Machine-learning estimates, not calculations

{"formula": "4H-SiC", "case": "Al substituting for Si paired with Cl on the C site", "xc": "estimated HSE06", "binding energy (positive if they attract) (Al_Si(-1) + Cl_C(+1) → Al_Si–Cl_C(0)) [eV]": 1.33}
{"formula": "polar orthorhombic HfO2", "case": "nearest-neighbour configuration of the Re-on-Hf substitution and Fe on the Hf sublattice", "xc": "ML-predicted HSE06", "fixed-charge binding energy (q = 0) [eV]": 0.26}
{"formula": "baddeleyite (ZrO2)", "case": "complex of Ti substituting for Zr and the Ni-on-Zr substitution at nearest-neighbour separation", "xc": "estimated HSE06", "fixed-charge binding energy (q = +2) [eV]": 0.15}
{"formula": "α-quartz SiO2", "case": "C on the Si sublattice as a nearest neighbour of an interstitial Li atom", "xc": "estimated HSE06", "binding energy (positive if they attract) (C_Si(0) + Li_i(0) → C_Si–Li_i(0)) [eV]": 1.89}